Se(10-10)/CaMg₂N₂(0001) by ML-r2SCAN+rVV10 (remark: this method failed a lab check) => work of interfacial separation 0.73 J m⁻²
Mn₇Fe [R3m] by ML-r²SCAN => bare plasma frequency ωpl 2.84 eV
AlAsP (31.25% P)/In₀.₅Al₀.₅As₀.₅P₀.₅ heterojunction, (001) orientation, at the in-plane lattice constant of In₀.₂₅Al₀.₇₅As by ML-HSE06+SOC (remark: this method failed a lab check) => valence band offset ΔEv (positive if lower in In₀.₅Al₀.₅As₀.₅P₀.₅) -0.07 eV
HgSnF6 [R-3], (11-20) surface by ML-r2SCAN+rVV10 => ionization potential (IP) 9.77 eV
Ba3Be6Si4TeO20 [C2/m] by ML-r²SCAN => static relative permittivity 9.3
BiMoO₄Cl(001) surface [C2/m], from the bulk band edges by ML-HSE06 => ionization potential (IP) 8.87 eV
Rb₂NaScBr₆ [Fm-3m], Vac_Rb by ML-DD-RSH-CAM (remark: further charges may be stable) => E(+1/0) - E_VBM 0.98 eV
Sc₄NiPd₂Zn [P-3m1] by ML-r²SCAN => bare plasma frequency ωpl 4.36 eV
W₃Te₂Se₄ [P-6m2], Ta_W by ML-r2SCAN+rVV10 with HSE06 band edges (remark: further charges may be stable) => E(+1/0) - E_VBM 0.01 eV
amorphous nickel-iron-niobium-boron (71 at.% Ni, 14 at.% Fe, 4 at.% Nb and 11 at.% B) by ML-r²SCAN (remark: a learned potential made the glass) => mass per unit volume 8.52 g/cm³
R-3m Bi2Se3(0001) on I4/m Zr5Te4(100) by ML-r2SCAN+rVV10 (remark: this method failed a lab check) => work of interfacial separation 0.55 J m⁻²
Mg₂Cd₃Se₅ [I-4m2], Na_Cd by an ML model of the study of a defect (r2SCAN+rVV10, against HSE06's band edges, with one trapped carrier's self-interaction removed) (remark: further charges may be stable) => defect formation energy (DFE) with EF at the center of the band gap, under defect-favoring growth conditions 0.62 eV
amorphous B₁₉.₄Ti₁₄.₃Hf₂.₉O₆₃.₄ by ML-r2SCAN with HSE06's shift (remark: a learned potential made the glass; this method failed a lab check) => estimated Eg (Tauc) 4.32 eV
LaScO3/NaSbO3 on SrSnO3(001) by an ML model of a dielectric-dependent hybrid+SOC (remark: this method failed a lab check) => valence band offset ΔEv (positive if lower in NaSbO₃) 0.46 eV
CoSi(111)/CuPN₂(100) by ML-r2SCAN+rVV10 (remark: this method failed a lab check) => work of interfacial separation 3.02 J m⁻²
MgZnO₂ [P3m1], Li_Mg by an ML model of the study of a defect (r2SCAN, against HSE06's band edges) (remark: further charges may be stable) => defect formation energy (DFE) with EF at the center of the band gap, under defect-favoring growth conditions 0.61 eV